A fitted model's guesses for real and hypothetical materials (not simulated directly)

Compound, Symmetry, Case, Method, Remark, Result
"InAs/GaAs1−xSbx (x = 0.5) heterojunction, (001) orientation, at the in-plane lattice constant of AlAs0.25Sb0.75", -, -, ML-HSE06 + spin-orbit coupling, this method failed a lab check, electron barrier from the first layer into the second 0.49 eV
CaTa4O11(11-20) (P6322) with a Pb(100) (Fm-3m) overlayer, -, -, ML-r2SCAN+rVV10 with HSE06 band edges, this method failed a lab check, electron barrier 1.19 eV
orthorhombic CsK3In2GaSb3, "Imm2, No. 44", -, ML-r2SCAN+rVV10, -, bulk modulus 20.1 GPa
VPt2 on GaN(000-1), -, -, ML-r2SCAN meta-GGA, -, interface energy 1.70 J/m²
Pb4Hf3TiO12, Pm, -, ML-r2SCAN meta-GGA, -, formation energy -2.71 eV per atom
monoclinic Gd(N3)F2, "P21/m, No. 11", -, ML-r2SCANh, without LO-TO splitting, highest zone-center phonon frequency 2524 cm⁻¹
hexagonal Ru (ruthenium metal), "P63/mmc, No. 194", isolated Al solute atom, ML-r2SCAN meta-GGA, -, heat of solution from its element -0.64 eV
monoclinic SrInTaO5, "C2/c, No. 15", -, ML-HSE06 hybrid DFT, -, predicted band gap 4.41 eV
CuSe2 on top of H-terminated diamond(100), -, -, ML-r2SCAN with HSE06 band edges, this method failed a lab check, electron barrier 4.91 eV
(010)-oriented orthorhombic La3AgSi3 surface, "Imm2, No. 44", -, an ML model of the study of adsorption in HSE06 (starting from r2SCAN's structures), -, adsorption energy of CO by HSE06 -1.54 eV
Hf3Si2, P4/mbm, -, ML-r2SCAN meta-GGA, -, resistivity at 300 K 31.4 μΩ cm
amorphous Si56Ca23La21 oxide, -, -, ML-r2SCAN with HSE06's shift, a learned potential made the glass; this method failed a lab check, predicted Tauc gap 6.47 eV
monolayer GaTe on AuIn2(111), -, -, ML-r2SCAN+rVV10, -, unrelaxed work of separation 0.33 J/m²
Sr3CdB8S16, P222, -, ML-r2SCAN meta-GGA, without LO-TO splitting, highest zone-center phonon frequency 880 cm⁻¹
amorphous zirconium-silicon alloy (70 at.% Zr and 30 at.% Si), -, -, ML-r2SCAN meta-GGA, a learned potential made the glass, formation energy -0.49 eV/atom
Sr2BeGe2O7, Fddd, -, ML-HSE06 hybrid DFT, -, predicted band gap 5.49 eV